# Predictions of a model fitted to DFT for possibly hypothetical materials (not calculations)

ML-r²SCAN+rVV10 predicts that a-SiO2–GeO2–Y2O3 (49.4 mol% SiO2, 35.6 mol% GeO2, 14.9 mol% Y2O3) (remark: a learned potential made the glass) has a Young modulus of 74 GPa.
ML-r²SCAN+rVV10 predicts that a-Sb70Se21Sn9 (remark: a learned potential made the glass) has a formation energy relative to the pure elements of 0.00 eV atom⁻¹.
ML-r²SCAN gives rhombohedral AlGe7O15 (R-3) a K_0 of 207 GPa.
ML-r²SCAN gives triclinic NaNbO(OH)4 (P-1) a m_h of 11.3 m_0.
ML-r²SCAN+rVV10 gives Co(0001) in contact with Ti-terminated 211 MAX-structured Ti2AlC(0001) (remark: this method failed a lab check) a work of separation (WoS) of 5.10 J/m².
ML-r²SCAN predicts that monoclinic Cs10Ba5Ti2Si3O20 (P21/c) has a Tr(κ_L)/3 of the isotopically pure material at 300 K (BTE, r2SCAN functional) of 0.59 W/m-K.
ML-HSE06 with spin–orbit coupling predicts that the In0.5625Al0.4375As–Al0.5Ga0.5As heterointerface on Zn0.4375Cd0.5625Se(001) (remark: this method failed a lab check) has a VBO (In0.5625Al0.4375As relative to Al0.5Ga0.5As) of -0.12 eV.
ML-r²SCAN+rVV10 predicts that a-Se60Si32Ga8 (remark: a learned potential made the glass) has a formation energy relative to the pure elements of -0.38 eV atom⁻¹.
ML-r²SCAN gives In and Au on each other's sites in ScAu2In (P4/mmm) (charge: 0) a site-exchange energy for two neighboring atoms of 0.66 eV.
ML-PBEsol+U predicts that SbO2 (P21/c) has a static dielectric constant ε_0 of 18.5.
ML-r²SCAN with HSE06 band edges predicts that a vacant platinum site (VPt) in rhombohedral Ca3MgPtO6 (R-3c) (at the allowed chemical potentials that minimize its formation energy) (remark: further charges may be stable) has a formation energy with the Fermi level at midgap of 2.05 eV.
ML-r²SCAN on a learned potential's paths gives migration of the osmium vacancy in tetragonal Ca3CrOs4C3 (P422) (path: the easiest) a migration energy ΔE_m of 2.41 eV.
ML-HSE06 with spin–orbit coupling gives the AlAs–ZnS0.4375Se0.5625 heterointerface on GaP(001) (remark: this method failed a lab check) a CBO (ZnS0.4375Se0.5625 relative to AlAs) of 0.27 eV.
ML-r²SCANh predicts that BaCr2Te4 (P21/m) (remark: without LO-TO splitting) has a top zone-centre optical mode of 243 cm⁻¹.
ML-r²SCAN+rVV10, from the Fermi surface gives La10Y3Sc5In2O5 (P3m1) a mean free-carrier plasma frequency ω_pl of 1.96 eV.
ML-r²SCAN predicts that S in Cu at 750 K has a Gibbs free energy of grain boundary segregation of -0.95 eV.
an ML model of a learned potential predicts that a-Se55As34Sb11 has a ρ_mass of 4.49 g/cm^3.
ML-HSE gives monoclinic BaNi2Si2O7 (C2/c) a predicted band gap of 4.95 eV.
ML-HSE06 with spin–orbit coupling gives Al0.625Ga0.375Sb/MgS0.3125Te0.6875 on CdSe0.8125Te0.1875(001) (remark: this method failed a lab check) a VBO (Al0.625Ga0.375Sb relative to MgS0.3125Te0.6875) of 1.44 eV.
ML-r²SCAN predicts that a neutral vacant scandium site (VSc) in orthorhombic Sc3SbO7 (Cmcm) (scandium-rich environment) has a formation enthalpy of 13.13 eV.
ML-HSE06 with spin–orbit coupling gives In0.8125Ga0.1875As0.625P0.375/InP on InP(001) (remark: this method failed a lab check) a CBO (InP relative to In0.8125Ga0.1875As0.625P0.375) of 0.26 eV.
ML-r²SCAN+rVV10 predicts that monoclinic RbAgP2S6(102) (P21) has a surface energy per unit area of 0.25 J/m².
ML-r²SCAN+rVV10 predicts that CoAl2O4(110) (Fd-3m) on top of KLuS2(0001) (R-3m), coincidence cell 2 (remark: this method failed a lab check) has a work of interfacial separation of 0.42 J/m².
ML-r²SCAN gives triclinic LuCa22WNi24S24(010) (P1) a surface energy per unit area of 0.83 J/m².